Formula & Space group & Functional & Remark & Result \\
\hline
SrLaFeTaO6 & Pc & ML-r2SCAN+U & - & lowest energy among non-FM spin configurations, referenced to FM -5 meV per magnetic atom \\
Na6(SO4)2IF & Fm-3m & ML-r2SCAN meta-GGA & - & upper limit of the phonon spectrum 1180 1/cm \\
Sr7In3CuNiIr & R3m & ML-r2SCAN meta-GGA & - & transverse wave speed cT 1.55 km s⁻¹ \\
amorphous Ta47Sn28Ti19Ge6 oxide & - & ML-r2SCAN with HSE06's shift & a learned potential made the glass; this method failed a lab check & index of refraction at 633 nm 2.090 \\